All results below come from a machine-learned surrogate that estimates what the named method would give; none is a calculation or measurement. Some random noise has been added.

At the ML-r2SCAN level, the interface segregation energy (lowest-energy interface site minus semiconductor bulk site) for one Ta atom in an interstitial position at the plane of contact between Y and Si(110) (remark: an idealized interface) is about -3.5 eV.
As for the In(101)-on-ZrO2(101) (tetragonal zirconia structure) interface carrying 8.8e14 atoms/cm² of H (remark: this method failed a lab check: a work of adhesion's change between two substrates), the relaxed work of adhesion with ML-r2SCAN+rVV10 comes out at 0.48 J/m2.
The ML-HSE06 value of the binding energy (neutral pair relative to its separate neutral parts, positive if bound) for an interstitial Cl atom and a single Cr atom replacing Si side by side in SiC (F-43m) is about 2.1 eV.
Turning to the first-neighbour pair formed by the Ni interstitial and Be at a site normally held by Ga in zinc-blende GaAs, the ML-HSE06 association energy (energy released on pairing, with all species neutral) amounts to 1.3 eV.
At the ML-r2SCAN level, the work of adhesion (energy per area to part the interface into relaxed surfaces, leaving the impurity where the energy is lower) for Ni(111) on delafossite-type PtCoO2(01-12) with 1.2e15 atoms/cm² of Al between them (remark: not checked against measurements) is about 3.4 J/m².
Note that the ML-HSE06 neutral complex binding energy for a complex of one Ta atom in an interstitial position and one Mo atom in an interstitial position at nearest-neighbour separation in Ga2O3 is -0.01 eV.
Density functional theory with ML-HSE06 puts the pair dissociation energy (energy needed to split the neutral pair into isolated neutral defects) for the nearest-neighbour configuration of an extra S atom between lattice sites and one Cr atom in place of a host Si atom in SiGe at 1.7 eV.
For reference, the ML-r2SCAN+rVV10 relaxed work of separation (impurity left on the energetically preferred surface) for the Al3Sc(111)/α-cristobalite-type SiO2(001) boundary decorated with F impurities at 1.3e15 cm⁻² (remark: this method failed a lab check: a work of adhesion's change between two substrates) is 1.6 J/m².
This section concerns the Sr_Cd substitutional defect and an interstitial Au atom side by side in CdTe, whose association energy (energy released on pairing, with all species neutral) in ML-HSE06 is 0.7 eV.
If ML-r2SCAN is used for amorphous SiO1.22N0.52 on Si(001) with Be on a host lattice site at the interface (remark: an idealized interface; a learned potential made the glass), the resulting solute segregation energy (energy with the dopant at its preferred interface site less that with it in the semiconductor) is -1.44 eV.
The table lists the ML-r2SCAN segregation energy (energy change on moving the dopant from inside the semiconductor to its most stable interface site) for a substitutional S atom at the interface that Si(001) forms with amorphous Al0.6Si0.4O1.7 (remark: an idealized interface; a learned potential made the glass) as -1.6 eV.
System: a monovacancy with one P substituted in its first shell in germanium after capturing an extra Cr atom between lattice sites; functional: ML-HSE06; trapping energy (energy released when the neutral cluster binds one more neutral interstitial): 3.4 eV.
System: a defect pair in silicon with Ni substituting for Si next to F on a host lattice site; functional: ML-HSE06; neutral-pair binding energy (positive when the pair is more stable than its separate neutral parts): 1.7 eV.
Going by ML-HSE06, the pair stabilization energy (energy saved by combining two neutral defects into a neutral complex) for ZrSiO4 with the Cl-on-O substitution sitting right next to one Cr atom in an interstitial position should be -0.59 eV.
Density functional theory with ML-HSE06 puts the pair binding strength (energy by which the neutral pair lies below its separate neutral constituents) for the Cr-on-Si substitution directly beside a single Cr atom replacing Si in SiGe (F-43m) at about 0.1 eV.
According to ML-r2SCAN, the segregation energy per atom (most stable interface position minus a position inside the semiconductor) for Ru at an interstitial site located at the Ge(001)/amorphous TiZrO4 boundary (remark: an idealized interface; a learned potential made the glass) equals about -0.6 eV.
Using ML-r2SCAN, we find that the segregation energy (negative when the best interface site is more stable than a site inside the semiconductor) for the amorphous Hf0.7Ga0.3O1.85/SiGe3(001) interface with P on a host lattice site (remark: an idealized interface; a learned potential made the glass) is about -0.8 eV.
Based on ML-HSE06, the pair binding energy for the nearest-neighbour pair of one Cu atom in an interstitial position and an extra Pd atom between lattice sites in zinc-blende GaAs (remark: all defects neutral) is estimated at 0.7 eV.
